Estimates, from a fitted model

Columns: ML-estimated fundamental gap [electron-volts]; ML-estimated thermal conductivity k [W/(m K)]; ML-estimated Debye temperature [kelvin]; ML-estimated shear modulus [GPa]
MgHg3S4 | 1.51 0.97 182 16.7
H<sub>5</sub>PbO<sub>2</sub>SeIN<sub>6</sub> | 2.56 0.92 193 7.9
BaPt3O4 | 0.60 5.3 273 48.2
Sr0.08Ba1.92MoO5 | 3.39 1.49 307 33.1
LiGeAsO<sub>4</sub> | 4.65 2.50 359 25.1
Zn<sub>0.9</sub>Ni<sub>0.1</sub>O | 3.28 12.0 424 45.5
Eu0.99Ba0.01ZrTe3 (Pnma) | 0.40 0.76 181 21.9
Zn<sub>0.1</sub>Ba<sub>0.9</sub>S | 3.44 1.57 236 24.4
Mo<sub>0.995</sub>Re<sub>0.005</sub>S<sub>2</sub> | 1.83 85 306 39.4
Ba0.36Sr0.64O3Os | 0.06 2.22 358 60
BaTi0.54Zr0.46O3 (I4/mcm) | 3.24 4.34 499 100
SnK<sub>2</sub>As<sub>2</sub>Se<sub>6</sub> | 1.50 0.76 167 10.8
Cs<sub>3</sub>P | 1.05 0.492 108 5.2
NaMnP<sub>0.7</sub>As<sub>0.3</sub>O<sub>4</sub> | 4.29 2.15 490 41.1
Ge<sub>0.93</sub>Sn<sub>0.07</sub>S | 1.53 1.24 262 20.5
CoBi<sub>2</sub>Te<sub>4</sub> | 0.07 1.28 153 17.2
CsRb<sub>0.95</sub>K<sub>0.05</sub>P<sub>2</sub>Se<sub>8</sub> | 2.29 0.62 143 7.0
YAg<sub>3</sub>Se<sub>3</sub> | 1.11 0.486 191 19.8
KCe2CuSe4 | 1.56 1.21 202 19.9
CaK<sub>6</sub>Si<sub>3</sub>H<sub>20</sub> | 3.69 1.56 363 13.3
BiTlCs<sub>2</sub>Cl<sub>6</sub> | 2.70 0.348 142 8.1
BaSePd | 1.37 1.30 213 25.6
Na0.96In0.55Sn1.45O4 | 3.43 5.3 451 62
AgFeYS<sub>3</sub> | 1.34 1.23 257 25.2